| Crystal | Space group | Theory | Optical anisotropy Δn |
|---|---|---|---|
| Cs11AgAl4F24 | R3 | ML-r²SCAN, of the electrons alone, at long wavelengths | 0.000 |
| Sn2Ge2O7 | C2 | ML-r²SCAN | 0.093 |
| SrBi5O7F3 | Cmc21 | ML-r²SCAN | 0.138 |
| DyTlTeO6 | P-31c | ML-r²SCAN+U and HSE06 | 0.119 |
| TlSnHF6 | Cm | ML-PBEsol+U | 0.038 |
| Ga2Si4H3O13 | P-1 | ML-HSE | 0.043 |
| Y2ZnO4 | C2/m | ML-r²SCANh, of the electrons alone, at long wavelengths | 0.047 |
| Cd2In3TiS8 | R-3m | ML-HSE | 0.069 |
| La2ZnO4 | Fd-3m | ML-HSE | 0.007 |
| Sr2SiSe3S | P21/m | ML-HSE | 0.051 |
| NiMgCoF6 | C2/c | ML-HSE | 0.017 |
| K2ZnF4 | I4/mmm | ML-r²SCAN+U and HSE06 | 0.004 |
| ScAgTeSe | Pm | ML-r²SCAN and r²SCAN+rVV10 | 0.246 |
| CuMg2InTe4 | I-42m | ML-r²SCAN and r²SCAN+rVV10 | 0.048 |
| Zn2CrNbO6 | Fm-3m | ML-HSE | 0.006 |
| BaCoSiO4(OH) | P212121 | ML-r²SCAN+U and HSE06 | 0.040 |
| Ca2Fe3Mo3ClO15 | P1 | ML-HSE06, on the structure from r²SCAN, of the electrons alone, at long wavelengths | 0.104 |
| Be4Te3Se | P-1 | ML-HSE | 0.011 |
| SbO(PO4) | P4/n | ML-PBEsol, of the electrons alone, at long wavelengths | 0.045 |
| GdVO3 | Cmcm | ML-HSE | 0.079 |
| As7Ta3O18 | P1 | ML-r²SCAN | 0.146 |
| SrLuGaO5 | C2/c | ML-r²SCAN | 0.071 |
| Sr6AsPN2 | P-1 | ML-r²SCAN | 0.092 |
| NaSr2BiO | P4/mmm | ML-r²SCAN | 0.221 |